All results below come from a machine-learned surrogate that estimates what the named method would give; none is a calculation or measurement. Some random noise has been added.

Q: What is the estimated r2SCAN segregation energy (negative when the best interface site is more stable than a site inside the semiconductor) for B at a site normally held by Si at an interface site in the Cr/Si(001) stack (remark: an idealized interface)? A: -0.98 eV.
Checked the estimated r2SCAN segregation energy (best interface site versus semiconductor bulk, negative values favour pile-up) for the Y3Si5/Ge(111) heterointerface hosting one Bi atom in place of a host Ge atom (remark: an idealized interface) and got -1.2 eV.
Entry for Nb at an interstitial site in the interfacial region of YCu5/Si(110) (remark: an idealized interface): estimated r2SCAN interface segregation energy (lowest-energy interface site minus semiconductor bulk site) = -2.0 eV.
If you need the segregation energy (dopant energy at the best interface site minus that inside the semiconductor) for the Ni_i defect located at the Ge(001)/YPd3 boundary (remark: an idealized interface), estimated r2SCAN gives about -1.1 eV.
Our estimated r2SCAN estimate of the minimum segregation energy (interface minus semiconductor interior, at the most favourable site) for the Rh2Ge/Ge(111) heterointerface hosting one Hf atom in an interstitial position (remark: an idealized interface) is -4.20 eV.
The bulk-to-interface segregation energy for interstitial Pd sitting between the amorphous Dy0.9Si0.1O1.55 film and the SiGe(001) surface (remark: an idealized interface; a learned potential made the glass), according to estimated r2SCAN, is -0.53 eV.
Within estimated r2SCAN, the interface segregation energy for Be occupying one Ge site where NiSi meets Ge(110) (remark: an idealized interface) comes to about -0.8 eV.
For Pd5B2 on Si(001) with one Ag atom in an interstitial position at the interface (remark: an idealized interface), the solute segregation energy (energy with the dopant at its preferred interface site less that with it in the semiconductor) expected from estimated r2SCAN is -2.7 eV.
The short answer is that the estimated r2SCAN segregation energy (negative when the best interface site is more stable than a site inside the semiconductor) for a single W interstitial where YIn meets Si(111) (remark: an idealized interface) is about -1.2 eV.
The entry for an interstitial Pt atom located at the SiGe(001)/Sr5Si3 boundary (remark: an idealized interface) records the estimated r2SCAN energy of segregation (dopant at the optimal interface site minus dopant in the semiconductor) as -2.1 eV.
For a system consisting of one Fe atom in an interstitial position at the Si(001) face beneath a layer of Pt (remark: an idealized interface), the estimated r2SCAN segregation energy per dopant atom is about -1.3 eV.
Checked the estimated r2SCAN segregation energy for a substitutional Bi atom in the interfacial region of Yb/Si(001) (remark: an idealized interface) and got -1.2 eV.
Checked the estimated r2SCAN segregation energy per atom (most stable interface position minus a position inside the semiconductor) for amorphous In0.9P0.1O1.6 on Si(001) with the Sn-on-Si substitution at the interface (remark: an idealized interface; a learned potential made the glass) and got about -0.2 eV.
For an extra Mn atom between lattice sites at the interface between NbGe2 and Si(110) (remark: an idealized interface), the interfacial dopant segregation energy at the estimated r2SCAN level of theory is -2.0 eV.
